Neural-network predictions for possibly hypothetical materials (not simulated directly):

ML-r2SCAN+rVV10 run on P2Te2Se (space group R-3m), at 300 K finished: isotopically pure lattice thermal conductivity = 1.88 W/(m K)
ML-r2SCAN+rVV10 run on Al7Te10 (space group R32), at 300 K finished: isotopically pure lattice thermal conductivity = 1.62 W/(m K)
ML-r²SCAN run on NiSn2O3 (space group Pnma), at 300 K finished: isotopically pure lattice thermal conductivity = 3.7 W/(m K)
ML-r2SCAN+rVV10 run on K2Ca3Br8 (space group C2/m), temperature: 300 finished: mean lattice thermal conductivity with one isotope of each element at 300 K by the Boltzmann equation in r2SCAN = 0.83 W/(m K)
ML-r²SCAN run on TiHfO4 (space group Pnc2), temperature: 300 finished: mean lattice thermal conductivity with one isotope of each element at 300 K by the Boltzmann equation in r2SCAN = 5.7 W/(m K)
ML-r²SCAN run on Lu9CuPtO12F9 (space group R-3), at 300 K finished: isotopically pure lattice thermal conductivity = 2.77 W/(m K)
ML-r²SCAN run on Si13As9 (space group P2/m), at 300 K finished: isotopically pure lattice thermal conductivity = 23.6 W/(m K)
ML-r2SCAN+rVV10 run on TlPS2 (space group I4/mcm) finished: mean lattice thermal conductivity with one isotope of each element at 300 K by the Boltzmann equation in r2SCAN = 0.87 W/(m K)
ML-r²SCAN run on Sc3S2Cl5 (space group Pnma), at 300 K finished: isotopically pure lattice thermal conductivity = 1.91 W/(m K)
ML-r2SCAN+rVV10 run on SnGa2Se4 (space group Cc), temperature: 300 finished: mean lattice thermal conductivity with one isotope of each element at 300 K by the Boltzmann equation in r2SCAN = 0.82 W/(m K)
ML-r²SCAN run on SrGe2F6 (space group C2/c), at 300 K finished: isotopically pure lattice thermal conductivity = 0.93 W/(m K)
ML-r²SCAN run on InYO3 (space group P63cm), at 300 K finished: isotopically pure lattice thermal conductivity = 12.6 W/(m K)
ML-r²SCAN run on CaSiS3 (space group R-3), at 300 K finished: isotopically pure lattice thermal conductivity = 4.1 W/(m K)
ML-r²SCAN run on PdRb2F6 (space group P42/mnm), at 300 K finished: isotopically pure lattice thermal conductivity = 0.78 W/(m K)
ML-r²SCAN run on LaIn3N4 (space group Cm), at 300 K finished: isotopically pure lattice thermal conductivity = 22.7 W/(m K)
ML-r2SCAN+U run on Ni5O6H4F2 (space group P2/m), at 300 K finished: isotopically pure lattice thermal conductivity = 10.6 W/(m K)
ML-r2SCAN+rVV10 run on In5Ba2As5 (space group Pnma), at 300 K finished: isotopically pure lattice thermal conductivity = 1.61 W/(m K)
ML-r²SCAN run on MoO3 (space group Cc), at 300 K finished: isotopically pure lattice thermal conductivity = 4.2 W/(m K)
ML-r2SCAN+rVV10 run on SnHgRb2Te4 (space group I-42m), temperature: 300 finished: mean lattice thermal conductivity with one isotope of each element at 300 K by the Boltzmann equation in r2SCAN = 0.69 W/(m K)
ML-r²SCAN run on Ta3SbO10 (space group Fdd2), at 300 K finished: isotopically pure lattice thermal conductivity = 5.2 W/(m K)
ML-r2SCAN+U run on NiCuBaF7 (space group C2), at 300 K finished: isotopically pure lattice thermal conductivity = 1.88 W/(m K)
ML-r2SCAN+rVV10 run on Cr2Nd3Tb3Se12 (space group C2), at 300 K finished: isotopically pure lattice thermal conductivity = 1.17 W/(m K)
ML-r²SCAN run on Pb2Cd6Al3Na7S16 (space group P-1) finished: mean lattice thermal conductivity with one isotope of each element at 300 K by the Boltzmann equation in r2SCAN = 0.56 W/(m K)
ML-r2SCAN+rVV10 run on ZnNaP (space group P-6m2), at 300 K finished: isotopically pure lattice thermal conductivity = 5.7 W/(m K)
ML-r2SCAN+rVV10 run on PtBa3Se2 (space group Immm), at 300 K finished: isotopically pure lattice thermal conductivity = 3.9 W/(m K)
ML-r²SCAN run on Lu2Te2S (space group P-3m1), at 300 K finished: isotopically pure lattice thermal conductivity = 3.4 W/(m K)
ML-r²SCAN run on Ni3Ta2S8 (space group Pbam) finished: mean lattice thermal conductivity with one isotope of each element at 300 K by the Boltzmann equation in r2SCAN = 17.1 W/(m K)
ML-r2SCAN+rVV10 run on SnBa4P4 (space group P-43n) finished: mean lattice thermal conductivity with one isotope of each element at 300 K by the Boltzmann equation in r2SCAN = 1.83 W/(m K)
ML-r²SCAN run on AlCdSrNaS4 (space group Pc), temperature: 300 finished: mean lattice thermal conductivity with one isotope of each element at 300 K by the Boltzmann equation in r2SCAN = 1.02 W/(m K)
ML-r2SCAN+rVV10 run on Ga2Mg2PN5 (space group Pna21), at 300 K finished: isotopically pure lattice thermal conductivity = 46 W/(m K)
ML-r2SCAN+rVV10 run on HfTiS6 (space group Pm), temperature: 300 finished: mean lattice thermal conductivity with one isotope of each element at 300 K by the Boltzmann equation in r2SCAN = 8.0 W/(m K)
ML-r²SCAN run on Cu2SiO4 (space group I-42d), at 300 K finished: isotopically pure lattice thermal conductivity = 11.2 W/(m K)